These calculated values have been blurred a little, so none is exact

Crystal, Space group, System, Functional, Result
4H-SiC, -, substitutional Al on the Si sublattice next to O on the C site, approximate HSE06, binding energy of the 0 complex 1.1 eV
monoclinic ZrO2, -, N replacing an O atom paired with Ti on the Zr site, approximate HSE06, ε(-1/-2) referenced to the valence band edge 4.03 eV
HfO2, Pca21, first-neighbour pair formed by an interstitial H atom and the F-on-O substitution, approximate HSE06, ε(0/-2) − E_V 5.25 eV
wurtzite GaN, -, nearest-neighbor pair of Sc replacing a Ga atom and C replacing a Ga atom, approximate HSE06, binding energy when E_F lies at the conduction band's bottom 0.38 eV
theta-Al2O3, -, N in place of one O atom paired with a H_i interstitial, approximate HSE06, binding energy associated with N_O(+1) + H_i(+1) → N_O–H_i(+2) -0.77 eV
HfSiO4, I41/amd, La on the Hf sublattice and a vacant O site side by side, approximate HSE06, transition level above valence band (-1/-2) 6.44 eV